# Output of a DFT surrogate for known or invented materials

formula, space group, case, functional, result
LiGa₄Al₃, Im3̄m, (110) slab, an ML model of the study of adsorption in HSE06 (starting from r2SCAN's structures), HSE06-calculated hydrogen adsorption energy ΔE_H 0.00 eV
HoInCu₉Ni₅, P4/mmm, (001) slab, ML-r2SCAN, DFT-r2SCAN adsorption energy of atomic hydrogen -0.51 eV
ordered Hf₁.₅Zr₀.₅Al₈Ni, P6₃/m, (101̄0) slab, ML-RPBE, ΔE_CO* (RPBE) -1.30 eV
In5Ag, P-6m2, (0001) surface, ML-RPBE, ΔE_OH* (RPBE) 0.27 eV
Cu₅Zn₂Ga, I4/mmm, (112) slab, ML-RPBE, ΔE_CO* (RPBE) -0.45 eV
PtTe, R3̄m, (0001) slab, ML-r2SCAN, adsorption energy of OOH calculated with the r²SCAN functional 4.32 eV
BaAgSi, P2₁3, (110) slab, ML-RPBE, ΔE_OH* (RPBE) -1.43 eV
Ga₅IrTi₃O₁₅, P1̄, (010) slab, an ML model of the study of adsorption in HSE06+D4 (starting from r2SCAN's structures), energy of adsorption of hydrogen from D4-corrected HSE06 -0.29 eV
La₃Sn₄B₄Ir₅Pd₃, P4₂/n, (110) slab, ML-RPBE, ΔE_CH₃* (RPBE) 0.48 eV
CaNiGeSi, Cmcm, (010) slab, an ML model of the study of adsorption in HSE06 (starting from r2SCAN's structures), OH adsorption energy (HSE06) -1.23 eV
GeVTe4, Cmc21, (010) surface, an ML model of the study of adsorption in HSE06 (starting from r2SCAN's structures), HSE06-calculated hydrogen adsorption energy ΔE_H 0.64 eV
AlAu5Bi6Sb6, P-3, (10-11) surface, an ML model of the study of adsorption in HSE06+D4 (starting from r2SCAN's structures), HSE06-D4 adsorption energy of COOH -0.79 eV
Th₅Ge₄S, R3̄m, (011̄2) slab, an ML model of the study of adsorption in HSE06 (starting from r2SCAN's structures), HSE06-calculated hydrogen adsorption energy ΔE_H -0.47 eV
Pd₂FeSn, Fm3̄m, (110) slab, ML-RPBE, N adsorption energy (RPBE) 0.36 eV
LiCuGe, P6̄m2, (101̄1) slab, an ML model of the study of adsorption in HSE06 (starting from r2SCAN's structures), HSE06-calculated hydrogen adsorption energy ΔE_H -0.12 eV
CuSi₂BAs₄, I4̄, (102) slab, ML-r2SCAN, adsorption energy of CO calculated with the r²SCAN functional -0.85 eV
SrSi2O5, Cmce, (001) surface, ML-r2SCAN, adsorption energy of CO calculated with the r²SCAN functional -0.12 eV
Sc₂CO, P6₃/mmc, (101̄0) slab, an ML model of the study of adsorption in HSE06+D4 (starting from r2SCAN's structures), energy of adsorption of fluorine from D4-corrected HSE06 -1.77 eV
Ba₈Pt₃Bi₃, R3, (54̄1̄3) slab, ML-RPBE, S adsorption energy (RPBE) -2.29 eV
WFe₆Pb, P4/mmm, (001) slab, ML-RPBE, S adsorption energy (RPBE) -1.55 eV
MnIrMg2, P4/mmm, (111) surface, ML-r2SCAN, DFT-r2SCAN adsorption energy of atomic oxygen -1.51 eV
Pb4SeS3, R-3m, (01-12) surface, ML-r2SCAN, DFT-r2SCAN adsorption energy of atomic oxygen 1.85 eV
PbIn2Se4, I-42d, (100) surface, ML-RPBE, N adsorption energy (RPBE) 2.29 eV
AgBi₃, Imm2, (100) slab, ML-r2SCAN, adsorption energy of OOH calculated with the r²SCAN functional 3.84 eV
Ba₆RhPt, Amm2, (104) slab, ML-r2SCAN, DFT-r2SCAN adsorption energy of atomic oxygen -2.45 eV
PdSnS, P213, (100) surface, ML-RPBE, H adsorption energy (RPBE) 0.16 eV
Ta7BiP, P4/nmm, (100) surface, an ML model of the study of adsorption in HSE06 (starting from r2SCAN's structures), HSE06-calculated fluorine adsorption energy ΔE_F -2.19 eV
CrW₂N₃, Cmcm, (010) slab, an ML model of the study of adsorption in HSE06 (starting from r2SCAN's structures), CO adsorption energy (HSE06) -1.58 eV
Al3Si, Pm-3m, (111) surface, ML-r2SCAN, adsorption energy of CH₃ calculated with the r²SCAN functional 0.46 eV
NbRh7, Fm-3m, (311) surface, ML-RPBE, N adsorption energy (RPBE) -0.63 eV
In₄RhPd₄, I4/mmm, (114) slab, ML-RPBE, O adsorption energy (RPBE) 1.21 eV
YFe₃As, Pnma, (001) slab, an ML model of the study of adsorption in HSE06 (starting from r2SCAN's structures), HSE06-calculated hydrogen adsorption energy ΔE_H -0.89 eV